Machine-learning estimates, not calculations

Formula; Space group; Case; Functional; Remark; Result
hexagonal germanium dioxide; -; F at the O position neighboring W at the Ge position; estimated HSE06; shallow levels aren't counted; transition level ε(0/-1) measured down from the CBM 1.12 eV
ZnTe; F-43m; H migration by the interstitial mechanism, zinc-blende, charge +1; ML-predicted r²SCAN; -; migration barrier 0.51 eV